ML-r2SCAN with HSE06's shift gives melt-quenched amorphous Si₁₈.₂La₁₈.₂O₆₃.₆ (remark: a learned potential made the glass; this method failed a lab check) an estimated optical band gap (Tauc) of 6.2 eV.
ML-r2SCAN with HSE06's shift predicts that melt-quenched amorphous Al₁₅.₈Si₁₀.₁Hf₇.₆Ti₂.₅O₆₄ (remark: a learned potential made the glass; this method failed a lab check) has an estimated optical band gap (Tauc) of 4.5 eV.
ML-r2SCAN with HSE06's shift predicts that melt-quenched amorphous Ge–Ca–O–N (30.9 at.% Ge, 12 at.% Ca, 24 at.% O and 33.1 at.% N) (remark: a learned potential made the glass; this method failed a lab check) has an estimated optical band gap (Tauc) of 3.5 eV.
ML-r2SCAN with HSE06's shift gives melt-quenched amorphous Ti₁₉.₄Ge₉.₇La₂.₃Ta₂O₆₆.₆ (remark: a learned potential made the glass; this method failed a lab check) an estimated optical band gap (Tauc) of 4.3 eV.
ML-r2SCAN with HSE06's shift predicts that melt-quenched amorphous GeAsSb (atomic ratio Ge:As:Sb = 35:25:40) (remark: a learned potential made the glass; this method failed a lab check) has an estimated optical band gap (Tauc) of 0.3 eV.
ML-r2SCAN with HSE06's shift gives melt-quenched amorphous Zn₁₃.₉W₁₂.₉Pb₆.₁Te₂.₉O₆₄.₃ (remark: a learned potential made the glass; this method failed a lab check) an estimated optical band gap (Tauc) of 4.0 eV.
ML-r2SCAN with HSE06's shift predicts that amorphous Al70Hf18Si12 oxide (remark: a learned potential made the glass; this method failed a lab check) has an estimated optical band gap (Tauc) of 6.0 eV.
ML-r2SCAN with HSE06's shift predicts that melt-quenched amorphous Hf₂₇Al₄.₈Ge₂.₄O₆₅.₉ (remark: a learned potential made the glass; this method failed a lab check) has an estimated optical band gap (Tauc) of 5.4 eV.
ML-r2SCAN with HSE06's shift gives melt-quenched amorphous Al–Ba–Si–O–N (32.5 at.% Al, 14.34 at.% Ba, 0.96 at.% Si, 26.63 at.% O and 25.58 at.% N) (remark: a learned potential made the glass; this method failed a lab check) an estimated optical band gap (Tauc) of 3.4 eV.
ML-r2SCAN with HSE06's shift predicts that melt-quenched amorphous Al₁₉.₇Sr₁₈.₉Hf₄.₃O₅₇.₁ (remark: a learned potential made the glass; this method failed a lab check) has an estimated optical band gap (Tauc) of 5.2 eV.
ML-r2SCAN with HSE06's shift predicts that melt-quenched amorphous GaSbTeSe (atomic ratio Ga:Sb:Te:Se = 8:62:20:10) (remark: a learned potential made the glass; this method failed a lab check) has an estimated optical band gap (Tauc) of 0.3 eV.
ML-r2SCAN with HSE06's shift gives amorphous La41Hf36Zr18Si5 oxynitride with 16% N (remark: a learned potential made the glass; this method failed a lab check) an estimated optical band gap (Tauc) of 3.9 eV.